Learned estimates of DFT results for possibly hypothetical materials.

ML-r2SCAN+D3 predicts that a-Te-Si-S-Ge (26 at.% Si, 17 at.% S and 11 at.% Ge, balance Te) (remark: a learned potential made the glass) has a predicted bandgap energy with band tails omitted of 1.5 eV. ML-DFT (r2SCAN) predicts that the (011) surface of BaCN2 (Pnma) (from the bulk band edges) has an ionization energy of 4.2 eV. ML-DFT (r2SCAN) gives Ta4AuN2Ga (P-6m2) a modulus of rigidity of 103 GPa. ML-DFT (r2SCAN) predicts that La2SiO4Te (Pbcm) has a hole mass of 0.9 mₑ. ML-DFT (r2SCAN) gives the (001) surface of SrGa2B2O7 (Cmcm) an ionization energy of 5.7 eV. ML-hybrid DFT (HSE06) predicts that the (10-12) surface of SnB2S4 (P3112) (from the bulk band edges) has an ionization energy of 6.0 eV. ML-hybrid DFT (HSE06) predicts that Na9Al8Ni2O18 (P-1) has a predicted band-gap energy of 2.1 eV. ML-DFT (r2SCAN) gives the Ca-Pd-Au compound CaPd2Au3 (Cmmm) a modulus of rigidity of 41 GPa.